A: Ba2Mo2O7 has an ML-estimated energy gap of 2.02 electron volts.
Update: I4/mmm Al8Cu4Lu ML-estimated lattice constant c is 8.33 Angstrom.
Product: In2Cd0.15Hg0.85S4
ML-estimated bandgap: 1.43 eV
The ML-estimated average volume per atom of SrMo4P2Se16 is roughly 25.9 Å³/atom.
Properties of CSO4
ML-estimated low-frequency dielectric constant: 5.3
Nominal ML-estimated band gap of Ba1.8Pb1.2Co2O6: 1.01 eV
Tl2SeI6 is characterized by an ML-estimated fundamental band gap of 1.4 electronvolts.
ScGeTe3; ML-estimated longitudinal sound speed; 2.95 km/s
The ML-estimated fusion temperature associated with KGe2 is 1053 K.
As discussed, the ML-estimated lattice parameter of PbFBr0.6I0.4 [P4/nmm] is 0.4070 nm.
Key facts about Ba2HoNbCe0.0162Y0.0018O6.04
• ML-estimated static dielectric constant: 38
Key facts about Zr7Ni3B8
• ML-estimated volume per atom: 12.32 Å³
The ML-estimated elastic constant C33 of Mg0.056Hf0.056In0.7104Ga0.1776N is 240 GPa (room temperature).
The ML-estimated highest phonon frequency of PdPrGe is usually quoted as 210 cm⁻¹.
The standard ML-estimated Debye temperature θ_D of Fe0.94Mn0.06Sn is 341 K.
R3m Rb0.8K0.2ClO3 shows an ML-estimated refractive index of around 1.53.